{"formula": "Ba3Sc2O6", "sg": "I4/mmm", "case": "(001) surface", "xc": "ML-r²SCAN", "ionization potential [eV]": 4.01}
{"formula": "(001) NiCu₅Ga₂ surface", "sg": "Pbam, orthorhombic", "xc": "ML-r²SCAN", "work function [eV]": 4.56}
{"formula": "amorphous Al70Ru30 oxynitride with 12% N", "xc": "ML-r²SCAN", "remark": "a learned potential made the glass", "formation energy [eV/atom]": -2.49}
{"formula": "CsYCu2OI4", "sg": "C2/m", "xc": "ML-r²SCAN", "static dielectric constant": 7.9}
{"formula": "Li₂Ca₆Y₂ScAgSe₁₂", "sg": "P1, triclinic", "case": "La dopant on a Ca site (La_Ca)", "xc": "ML-r²SCAN+rVV10 with HSE06 band edges", "remark": "further charges may be stable", "transition level above valence band (+1/0) [eV]": 2.31}
{"formula": "Al₄SnO₇", "sg": "Pmn2₁, orthorhombic", "xc": "ML-r²SCAN", "formation energy [eV/atom]": -2.86}
{"formula": "(0001) MnO surface", "sg": "P6₃/mmc, hexagonal", "xc": "ML-RPBE", "adsorption energy of H by RPBE [eV]": 0.26}
{"formula": "a-ZrO₂ with a crystalline NbZrC₂ overlayer, with 4.5 interfacial O atoms per nm²", "xc": "ML-r²SCAN", "remark": "a learned potential made the glass; this method failed a lab check", "effective work function [eV]": 3.58}
{"formula": "CaCoNi", "sg": "Imma", "case": "(001) surface", "xc": "ML-r²SCAN", "surface energy [J/m2]": 1.19}
{"formula": "1L MoSe₂ covered by a-Si₀.₉Al₀.₁O₁.₉₅", "xc": "ML-r²SCAN with hybrid band edges", "remark": "a learned potential made the glass; this method failed a lab check", "electron barrier [eV]": 2.55}
{"formula": "TeO₂", "sg": "Fm3̄m, cubic", "case": "O self-interstitial (Oᵢ)", "xc": "ML-DD-RSH-CAM", "remark": "further charges may be stable", "transition level above valence band (+1/0) [eV]": 0.95}
{"formula": "amorphous aluminum silicon lutetium oxide (Si/(Al+Si+Lu) = 0.22, Lu/(Al+Si+Lu) = 0.1)", "xc": "ML-r²SCAN+rVV10", "remark": "a learned potential made the glass", "Young's modulus [GPa]": 124}